Learned estimates of DFT results for real and hypothetical materials (not first-principles results):

orthorhombic Mn$_5$Co$_3$Ni$_{10}$Ge$_9$ (space group Pnma, #62) by ML-DFT-PBEsol → ΔE$_f$ -0.2 eV atom⁻¹
monoclinic SrCoTe$_2$Se (space group P2$_1$/m, #11) by ML-r2SCAN+rVV10 → ΔE$_f$ -0.8 eV atom⁻¹
Li3Ge (space group P63/mcm) by ML-DFT-r2SCAN → ΔE$_f$ -0.3 eV atom⁻¹
tetragonal Ca$_6$CdCu (space group I4/mmm, #139) by ML-DFT-r2SCAN → ΔE$_f$ -0.1 eV atom⁻¹